## Cu(110) contact to 1L HfS2
ML-r2SCAN+rVV10 results
unrelaxed W_sep: 1.1 J/m²

## Zn(10-10) contact to 1L SnS
ML-r2SCAN+rVV10 with HSE06 band edges results
remark: this method failed a lab check
Schottky barrier height for electrons: 0.9 eV

## PdNi6 (space group P21/m), (001) surface
ML-r²SCAN results
work function Φ: 4.7 eV

## SnV2TiSr2F12 (space group P-31c)
ML-HSE06 results
predicted electronic band gap: 2.3 eV

## amorphous Zr63Ge22Mo15 oxide
ML-r2SCAN+rVV10 results
remark: a learned potential made the glass
density: 5.2 g/cm^3

## Ti6AlN4 (space group P63/mmc), (11-20) surface
ML-r²SCAN results
work function Φ: 3.3 eV

## Li2MoS3(TeS3) (space group P21/c)
ML-r²SCAN results
electron effective mass: 1.9 mₑ

## Zr4N5 (space group Fmmm)
ML-r²SCAN results
predicted electronic band gap: 0.0 eV

## GaTaCaSi2O9 (space group P21)
ML-r²SCAN results
bulk elastic modulus: 110 GPa

## AgCuZnGeTeS3 (space group P-1)
ML-r²SCAN results
formation energy: -0.4 eV per atom

## AlF3(01−12)/Bi(0001) interface
ML-r2SCAN+rVV10 with HSE06 band edges results
Schottky barrier height for electrons: 1.7 eV

## Nb7ScCN6 (space group P-3m1)
ML-r²SCAN results
predicted electronic band gap: 0.0 eV

## bilayer Co2As4S3Cl2
ML-r2SCAN+rVV10 results
remark: this method failed a lab check
ideal work of separation: 0.33 J/m²

## Pt2CuCaO6 (space group Cmmm)
ML-r²SCAN results
ε∞ (r2SCAN): 8

## hexagonal CdS(0001)A covered by Ir3Si4(100)
ML-r2SCAN+rVV10 results
remark: this method failed a lab check
work of separation W_sep: 1.6 J/m²

## CsK4CuSb2 (space group R-3m)
ML-r2SCAN+rVV10 results
electron effective mass: 0.25 mₑ

## InRhBa5 (space group P-31m)
ML-r²SCAN results
modulus of elasticity in shear: 7 GPa

## Na6PuNp2Rb3 (space group C2/m)
ML-r2SCAN+rVV10 results
predicted electronic band gap: 0.0 eV

## Ni4Sc2Ti9O25 (space group P21/m)
ML-r2SCAN+U results
bulk elastic modulus: 181 GPa

## FeAl2V3 (space group P4/mmm)
ML-r²SCAN results
predicted electronic band gap: 0.0 eV

## amorphous As21S60Si19
ML-r2SCAN+D3 results
remark: a learned potential made the glass
predicted bandgap without tail states: 2.5 eV

## Pd6Sn2Si (space group P-62m)
ML-r²SCAN results
remark: without LO-TO splitting
highest Γ-point phonon frequency: 323 cm^-1

## glassy Hf0.9Y0.1O0.78N0.78
ML-r²SCAN results
remark: a learned potential made the glass
low-frequency dielectric constant: 25

## BaSrAl4Bi4O14 (space group I4/mcm)
ML-HSE06 results
high-frequency dielectric constant: 4.2

## Cd3MgTe4 (space group P-4m2), V_Mg
ML-r2SCAN+rVV10 with HSE06 band edges results
remark: further charges may be stable
(0/-) thermodynamic transition level above the valence band edge: 0.6 eV

## a-Co56Ni22P12W10
ML-r²SCAN results
remark: a learned potential made the glass
formation energy E_f: 0.0 eV per atom

## BiPd8Sb2 (space group P-1)
ML-r²SCAN results
bulk elastic modulus: 134 GPa

## a-Al2O3/crystalline RuZrN2 interface
ML-r²SCAN results
remark: a learned potential made the glass; this method failed a lab check
effective workfunction Φ_eff: 3.6 eV

## BiAl0.5Sc0.5O3/AgNbO3 on Sr0.5Pb0.5Ti0.75Ge0.25O3(001)
an ML model of a dielectric-dependent hybrid + spin-orbit coupling results
remark: this method failed a lab check
CBM of AgNbO3 relative to BiAl0.5Sc0.5O3: -1.0 eV

## Sb (space group R-3m), dilute-limit Al incorporation
ML-r2SCAN+rVV10 results
enthalpy of solution from the pure element: 0.3 eV

## Li4CoCr3O8 (space group P2/m), (001) surface
ML-r2SCAN+rVV10 results
VBM depth below vacuum: 2.6 eV

## RuRh2 (space group Pnma)
ML-r²SCAN results
predicted electronic band gap: 0.0 eV